Estimates for ideal, clean interfaces

At the surrogate r2SCAN+rVV10 level, Al(100) (Fm-3m) covered by Co2Al9(001) (P2_1/c) shows a work per unit area to separate the interface into two free surfaces of 3.2 J/m^2.

According to surrogate r2SCAN+rVV10, HoTl(110) (Pm-3m) covered by PdGa(100) (P2_13) has a work per unit area to separate the interface into two free surfaces of 2.3 J/m^2.

According to surrogate r2SCAN+rVV10, Ni(111) on a BeO(11−20) substrate (remark: this method failed a lab check: a work of adhesion's change between two substrates) has a reversible work per unit area to separate the interface into two free surfaces of 0.9 J/m^2.

According to surrogate r2SCAN+rVV10, TaAs2(20-1) (C2/m) covered by NiS(02-21) (R3m) has a work per unit area to separate the interface into two free surfaces of 1.2 J/m^2.

According to surrogate r2SCAN+rVV10, Pt3Sn(111) on a graphite-type C(0001) substrate (remark: this method failed its lab check) has a reversible work per unit area to separate the interface into two free surfaces of 0.4 J/m^2.

At the surrogate r2SCAN+rVV10 level, Os(0001) (P6_3/mmc) covered by WSi2(001) (I4/mmm) shows a work per unit area to separate the interface into two free surfaces of 4.7 J/m^2.

At the surrogate r2SCAN+rVV10 level, Ba3SnO(100) (Pm-3m) covered by NbRh3(100) (Pm-3m) shows a work per unit area to separate the interface into two free surfaces of 2.5 J/m^2.

At the surrogate r2SCAN+rVV10 level, PrB6(111) (Pm-3m) covered by SrTl(111) (Pm-3m) shows a work per unit area to separate the interface into two free surfaces of 1.5 J/m^2.